* La3Pd2Cr7 (Cmmm): ML-r2SCAN Drude plasma energy ħΩ_p 2.01 eV
* Sr12Au5In (Immm): ML-r2SCAN unscreened plasma frequency ω_p from the r²SCAN functional 1.81 eV
* Pb2OS (P21/m): ML-r2SCAN predicted band gap E_g 1.65 eV
* BaCa10In4AgSnAu8 (I4mm): ML-r2SCAN B_0 48.0 GPa